Estimated by a model fitted to DFT

surrogate HSE06 run on 4H-SiC, Mg_{Si}–F_{i} (remark: shallow levels aren't counted) finished: E(1-/3-) - E_VBM = 2.28 eV
surrogate HSE06 run on ZnGaInO4 [P2/m], Ag_{Zn}–F_{O}, an ordered alloy (remark: shallow levels aren't counted) finished: E(1+/0) - E_VBM = 0.59 eV
estimated HSE06 run on monoclinic HfO2 [P21/c], Mg on Hf's site next to interstitial Co (remark: shallow levels aren't counted) finished: E(2-/3-) - E_VBM = 5.55 eV
ML-estimated HSE06 run on ZrHfO4 [Pc], Va_{Zr}–N_{i}, an ordered alloy (remark: shallow levels aren't counted) finished: E(1+/1-) - E_VBM = 1.97 eV
ML-estimated HSE06 run on c-In2O3, Hf_{In}–Re_{In} (remark: shallow levels aren't counted) finished: E(3+/2+) - E_VBM = 1.97 eV
ML-estimated HSE06 run on tetragonal TiSrO3 [I4/mcm], Ge_{Sr}–Va_{Ti} (remark: shallow levels aren't counted) finished: E(2-/4-) - E_VBM = 2.56 eV
estimated HSE06 run on GaN, Va_{N}–Cr_{i} (remark: shallow levels aren't counted) finished: E(2+/1+) - E_VBM = 1.64 eV
estimated HSE06 run on 2H-MoS2 [P63/mmc], Li_{Mo}–O_{S} (remark: shallow levels aren't counted) finished: E(1-/2-) - E_VBM = 0.78 eV
ML-predicted HSE06 run on alpha-quartz SiO2 [P3221], Mg_{Si}–Na_{Si} (remark: shallow levels aren't counted) finished: E(1-/2-) - E_VBM = 3.97 eV
estimated HSE06 run on hexagonal La2O3 [P-3m1], Mo on La's site next to N on O's site (remark: shallow levels aren't counted) finished: E(8+/7+) - E_VBM = 0.75 eV
ML-predicted HSE06 run on rutile TiO2 [P42/mnm], Nb on Ti's site next to interstitial vanadium (V, which isn't a vacancy) (remark: shallow levels aren't counted) finished: E(1+/0) - E_VBM = 3.06 eV
ML-predicted HSE06 run on tetragonal GeO2, complex of an As dopant on a Ge site and the vanadium interstitial (remark: shallow levels aren't counted) finished: E(2+/1+) - E_VBM = 2.7 eV